Estimates, from a fitted model

# ML-estimated thermal conductivity [W/(m K)]; ML-estimated bulk modulus B [GPa]; ML-estimated atomic volume Ω [Å^3]; ML-estimated point of fusion [kelvin]
Cd3Ge2Te6 (P-31c): 0.85 32.1 30.5 880
LiSm(MoO4)2: 2.52 82 13.46 1400
Ce3HfPt5: 3.52 125 21.0 1900
Gd2Mn2O7: 4.23 203 11.33 2000
Tm3Sc0.05Ga4.95O12: 6.1 181 11.42 2000
Na2Ga2GeSe6: 1.00 23.6 26.4 890
Be2Sb2S: 10.2 69 20.4 1300
EuCo0.37Ni1.63As2: 11.4 65 16.94 1500
CuBiCl2O: 0.79 51 18.91 840
SiO1.99Se0.01: 5.6 38.6 13.12 1500
Na3CuSe2: 1.65 26.3 24.8 1000
LiY0.3Lu0.7F4: 3.88 85 11.70 1100
K2SnTeO6: 6.7 128 13.00 1600
Ag0.9Sb0.1: 56 89 17.86 1000
AgLaTi2O6: 1.51 151 11.97 1800
barium metatantalate (BaTa2O6) (C2/m): 2.47 133 13.89 2100